| crystal | symmetry | system | functional | isotropic surface stress f (tensile positive) [N/m] |
|---|---|---|---|---|
| monoclinic MnBi3 | P21/c, No. 14 | (110) surface plane | ML-r2SCAN+rVV10 | 0.26 |
| triclinic Zr2H20CuLi2N6O22P6 | P-1, No. 2 | (010) surface plane | ML-r2SCAN+rVV10 | 0.23 |
| orthorhombic Rb2OsOCl5 | Pnma, No. 62 | (210) surface plane | ML-r2SCAN+rVV10 | 0.06 |
| Fe2ZrSn | Fm-3m | (111) surface | ML-r2SCAN | 1.03 |
| Li2CaThS4 | P2/m | (111) surface | ML-r2SCAN | 0.43 |
| Sr2In5Cu5 | Pnma | (001) surface | ML-r2SCAN+rVV10 | 0.68 |
| rhombohedral Cu3Pt4WO5 | R-3m, No. 166 | (01-18) surface plane | ML-r2SCAN | 1.42 |
| orthorhombic CsCdZrF7 | Cmcm, No. 63 | (010) surface plane | ML-r2SCAN | 0.20 |
| tetragonal UAsSb | P4/nmm, No. 129 | (104) surface plane | ML-r2SCAN | 0.83 |
| In2CrMoO6 | C2/c | (011) surface | ML-r2SCAN+U | -0.37 |
| orthorhombic CdGe2Pr2O8 | Pnma, No. 62 | (100) surface plane | ML-r2SCAN | -0.15 |
| tetragonal TaAu4Zn5 | P4/mmm, No. 123 | (102) surface plane | ML-r2SCAN | 2.84 |
| hexagonal Ba3CrS5 | P63/mcm, No. 193 | (11-22) surface plane | ML-r2SCAN | 0.22 |
| tetragonal Ba2Pb2ZnO7 | P-421m, No. 113 | (100) surface plane | ML-r2SCAN | 0.02 |
| tetragonal Na2Cu6Si5 | I4/mmm, No. 139 | (101) surface plane | ML-r2SCAN | 0.44 |
| rhombohedral lithium chlorate | R3m, No. 160 | (10-14) surface plane | ML-r2SCAN | 0.10 |
| NaScV2O7 | C2 | (001) surface | ML-r2SCAN | -0.72 |
| hexagonal tantalum(IV) selenide | P63/mmc, No. 194 | (0001) surface plane | ML-r2SCAN+rVV10 | -0.02 |
| hexagonal Nb4YS8 | P63/mmc, No. 194 | (10-10) surface plane | ML-r2SCAN | 0.48 |
| tetragonal YbRh2B2 | I4/mmm, No. 139 | (103) surface plane | ML-r2SCAN | 1.03 |
| Ca6MgCoO8 | P-1 | (110) surface | ML-r2SCAN | 1.54 |
| rhombohedral NaTbSe2 | R-3m, No. 166 | (10-14) surface plane | ML-r2SCAN | 0.64 |
| CaPtGe | P21/c | (001) surface | ML-r2SCAN | 1.03 |
| hexagonal LaNb3Al2 | P6/mmm, No. 191 | (10-10) surface plane | ML-r2SCAN | 1.76 |